# Properties predicted by machine learning for materials that may not exist (not calculations)

ML-DFT-r2SCAN run on Co4 In15 Ni6 Te5 Tl10 (space group I4/mcm) finished: wavelength (dip in reflectance) = 489 nm
ML-DFT-r2SCAN run on Al5 Pt1 (space group Cmmm) finished: interband ε2 (0.75 eV) = 71
ML-r²SCAN+rVV10 run on Cl11 H6 Hf6 Mo4 Na1 O18 (space group P-1) finished: cohesive energy = 5.47 eV/atom
ML-r²SCAN+U run on SrCaMn2Sb2O12 (space group Pm) finished: states at the Fermi level = 0.252 per eV per atom
ML-DFT-r2SCAN run on Ca1 Cu2 Mn3 (space group P6/mmm) finished: longitudinal sound speed = 4.83 km/s
ML-DFT-r2SCAN run on Al1 Cu1 Hg2 S4 (space group I-4) finished: highest longitudinal phonon frequency at gamma = 435 cm-1
ML-r²SCAN+rVV10 run on BaAg2 (121) covered by TiSe2 (0001), lattice match 4 finished: contact potential = 2.93 eV
ML-r²SCAN+rVV10 run on TiO2 (101) (P42/mnm) covered by ZnF2 (101) finished: interface dipole = 0.31 eV
ML-DFT-r2SCAN run on Ca1 Fe1 Hf6 (space group P4/mmm) finished: permittivity at 633 nm (ε2) = 20.4
ML-DFT-r2SCAN run on Ba2 Cu3 Ge4 La1 (space group P-4m2) finished: longitudinal sound speed = 3.95 km/s
ML-DFT-r2SCAN run on BaGeF6 (barium hexafluorogermanate) (space group P-31c) finished: vibrational free energy (50 K) = 53.6 meV/atom
ML-r²SCAN+U run on CuMnF6 (space group R-3) finished: vibrational free energy (600 K) = -68 meV/atom
ML-DFT-r2SCAN run on Mg1 S8 Tm6 (space group C2/c) finished: interband ε2 (1.25 eV) = 4.74
ML-DFT-r2SCAN run on Mg2TaTi3Ga5Co10 (space group P-4m2) finished: largest atomic moment = 1.15 μB
ML-r²SCAN+D4 run on Bi3 Co1 (space group Pnma) finished: volume = 26.3 Å³ per atom
ML-DFT-r2SCAN run on Sr3 Zn4 (space group P63/m) finished: sunlight absorbed by an opaque piece = 34.0 %